Machine-learning estimates, not calculations

1. hexagonal LaZn5(10-10) with a L12 NbIr3(100) overlayer: estimated r2SCAN+rVV10 interface separation energy 4.4 J/m2
2. cubic IrP3(100) with a cubic VN(100) overlayer: estimated r2SCAN+rVV10 (remark: this method failed a lab check: work of separation) interface separation energy 1.3 J/m2
3. palmierite-type Ba3P2O8(0001) with a tetragonal SnO2(101) overlayer: estimated r2SCAN+rVV10 interface separation energy 0.6 J/m2
4. hexagonal BN(0001) with a cubic Laves phase PrPt2(111) overlayer: estimated r2SCAN+rVV10 (remark: this method failed a lab check: work of separation) interface separation energy 0.6 J/m2
5. tetragonal WSi2(110) with a hexagonal TiB2(0001) overlayer: estimated r2SCAN+rVV10 interface separation energy 5.3 J/m2
6. CoAl(110)/TiAl-ended antiperovskite-type Ti3AlC(001) interface: estimated r2SCAN+rVV10 (remark: this method has passed no lab check, and failed one on pairs that react) work of interfacial separation per unit area 3.5 J/m2
7. cubic CsAu(110) with a tetragonal Mo2B(211) overlayer: estimated r2SCAN+rVV10 (remark: this method failed a lab check: work of separation) interface separation energy 1.3 J/m2
8. Ta(110)/calcite-type MgCO3(10−14) interface: estimated r2SCAN+rVV10 (remark: this method failed a lab check: a work of adhesion's change between two substrates) work of interfacial separation per unit area 0.7 J/m2
9. orthorhombic AlInN2(010) [wurtzite (10-10)] with an α-Ga(111) overlayer: estimated r2SCAN+rVV10 (remark: this method failed a lab check: work of separation) interface separation energy 2.1 J/m2
10. Chevrel-phase Mo3Te4(10-11) with a hexagonal Sm(0001) overlayer: estimated r2SCAN+rVV10 interface separation energy 2.2 J/m2
11. cubic GaP(100) with a C15 YRh2(110) overlayer: estimated r2SCAN+rVV10 (remark: this method failed a lab check: work of separation) interface separation energy 3.3 J/m2
12. orthorhombic CrB(111) with a hexagonal V2AlC(0001) overlayer: estimated r2SCAN+rVV10 interface separation energy 5.9 J/m2